{"compound": "NbAlO4", "space_group": "I41md, tetragonal", "system": "(110) facet", "method": "ML-r2SCAN", "valence band maximum below the vacuum level [eV]": 7.93}
{"compound": "TiSi2O6", "space_group": "C2/c, monoclinic", "system": "(310) facet", "method": "ML-r2SCAN+rVV10", "valence band maximum below the vacuum level [eV]": 8.01}
{"compound": "CuCa2LiAs2", "space_group": "Pbam, orthorhombic", "system": "(081) facet", "method": "ML-r2SCAN+rVV10", "valence band maximum below the vacuum level [eV]": 3.44}
{"compound": "MoAl6O12", "space_group": "R-3, rhombohedral", "system": "(0001) facet", "method": "ML-r2SCAN", "valence band maximum below the vacuum level [eV]": 7.53}
{"compound": "Zn2BeP2", "space_group": "P42/nmc, tetragonal", "system": "(101) facet", "method": "ML-r2SCAN", "valence band maximum below the vacuum level [eV]": 4.64}
{"compound": "B4As3S4", "space_group": "P312, trigonal", "system": "(2-1-13) facet", "method": "ML-r2SCAN", "valence band maximum below the vacuum level [eV]": 5.48}
{"compound": "La2SSe2", "space_group": "Pnma, orthorhombic", "system": "(100) facet", "method": "ML-r2SCAN+rVV10", "valence band maximum below the vacuum level [eV]": 5.79}
{"compound": "La2Hf3N6", "space_group": "C2/m", "system": "(10-1) surface", "method": "ML-r2SCAN", "valence band maximum below the vacuum level [eV]": 3.44}
{"compound": "Mg7Zn5O12", "space_group": "P4/mmm", "system": "(001) surface", "method": "ML-r2SCAN", "valence band maximum below the vacuum level [eV]": 4.64}
{"compound": "ZnSiO3", "space_group": "P-31m", "system": "(2-1-11) surface", "method": "ML-r2SCAN", "valence band maximum below the vacuum level [eV]": 7.13}
{"compound": "LaYGa2O6", "space_group": "C2/c", "system": "(110) surface", "method": "ML-r2SCAN", "valence band maximum below the vacuum level [eV]": 6.32}
{"compound": "AgGe2AsS6", "space_group": "C2/c, monoclinic", "system": "(001) facet", "method": "ML-r2SCAN+rVV10", "valence band maximum below the vacuum level [eV]": 5.94}
{"compound": "Mg2CdSe2S", "space_group": "Cmc21", "system": "(110) surface", "method": "ML-r2SCAN+rVV10", "valence band maximum below the vacuum level [eV]": 6.59}
{"compound": "CuB2P5", "space_group": "I-42m, tetragonal", "system": "(001) facet", "method": "ML-r2SCAN", "valence band maximum below the vacuum level [eV]": 4.92}
{"compound": "BiYSr2O6", "space_group": "Pn-3, cubic", "system": "(100) facet", "method": "ML-r2SCAN", "valence band maximum below the vacuum level [eV]": 4.65}
{"compound": "AlLi5Te4", "space_group": "Pmmn, orthorhombic", "system": "(001) facet", "method": "ML-r2SCAN", "valence band maximum below the vacuum level [eV]": 5.19}
{"compound": "KY(NH2)4", "space_group": "R3m", "system": "(0001) surface", "method": "ML-r2SCAN", "valence band maximum below the vacuum level [eV]": 3.86}
{"compound": "CrMgPbF7", "space_group": "P21/c, monoclinic", "system": "(010) facet", "method": "ML-r2SCAN+U", "valence band maximum below the vacuum level [eV]": 7.12}
{"compound": "Sc3LaS6", "space_group": "P21/m", "system": "(10-1) surface", "method": "ML-r2SCAN+rVV10", "valence band maximum below the vacuum level [eV]": 6.10}
{"compound": "MgHg2TeS2", "space_group": "I4/m, tetragonal", "system": "(110) facet", "method": "ML-r2SCAN+rVV10", "valence band maximum below the vacuum level [eV]": 5.80}
{"compound": "Ca2GeO4", "space_group": "P-3m1, trigonal", "system": "(02-21) facet", "method": "ML-r2SCAN", "valence band maximum below the vacuum level [eV]": 4.89}
{"compound": "Pb3LiGeS4Br3", "space_group": "P3m1, trigonal", "system": "(11-20) facet", "method": "ML-r2SCAN", "valence band maximum below the vacuum level [eV]": 5.99}
{"compound": "TlAc3O6", "space_group": "R-3", "system": "(0001) surface", "method": "ML-r2SCAN", "valence band maximum below the vacuum level [eV]": 4.66}
{"compound": "Zn3CdAg2Tl2P4Se12", "space_group": "C2, monoclinic", "system": "(10-1) facet", "method": "ML-r2SCAN", "valence band maximum below the vacuum level [eV]": 5.52}
{"compound": "MnCr2O4", "space_group": "I41/amd", "system": "(100) surface", "method": "ML-r2SCAN", "valence band maximum below the vacuum level [eV]": 4.11}
{"compound": "Al2HgSe2", "space_group": "R-3m, rhombohedral", "system": "(11-26) facet", "method": "ML-r2SCAN+rVV10", "valence band maximum below the vacuum level [eV]": 5.64}
{"compound": "Ho6O7Se2", "space_group": "P-3m1", "system": "(01-13) surface", "method": "ML-r2SCAN", "remark": "4f levels left out", "valence band maximum below the vacuum level [eV]": 4.66}
{"compound": "KAsPF7", "space_group": "P21/c, monoclinic", "system": "(11-2) facet", "method": "ML-r2SCAN+rVV10", "valence band maximum below the vacuum level [eV]": 7.78}
{"compound": "PtZn2O3", "space_group": "P42/mmc, tetragonal", "system": "(116) facet", "method": "ML-r2SCAN", "valence band maximum below the vacuum level [eV]": 5.07}
{"compound": "YPO4", "space_group": "I41/amd, tetragonal", "system": "(100) facet", "method": "ML-r2SCAN", "valence band maximum below the vacuum level [eV]": 7.56}
{"compound": "Sn2Na2Se3", "space_group": "Pmmn, orthorhombic", "system": "(010) facet", "method": "ML-r2SCAN+rVV10", "valence band maximum below the vacuum level [eV]": 4.37}
{"compound": "ThGaY3Ge3O14", "space_group": "R-3m, rhombohedral", "system": "(11-20) facet", "method": "ML-r2SCAN", "valence band maximum below the vacuum level [eV]": 5.78}